Sr4Ca2Zn3Sb6 (P1), Zn on Sb's site, in the growth that favours it most | ML-r2SCAN+rVV10 with HSE06 band edges (remark: further charges may be stable) | formation energy with Fermi level in mid gap: 1.84 eV
GaSe (#194), point defect S_Se, in the growth that favours it most | ML-r2SCAN+rVV10 with HSE06 band edges (remark: further charges may be stable) | formation energy with Fermi level in mid gap: 0.08 eV
MoTe2 (#187), point defect Re_Mo, in the growth that favours it most | ML-r2SCAN+rVV10 with HSE06 band edges (remark: further charges may be stable) | formation energy with Fermi level in mid gap: 0.76 eV
Be4CdTe4S (#44), point defect Cd_Be, in the growth that favours it most | ML-r2SCAN+rVV10 with HSE06 band edges (remark: further charges may be stable) | formation energy with Fermi level in mid gap: 0.18 eV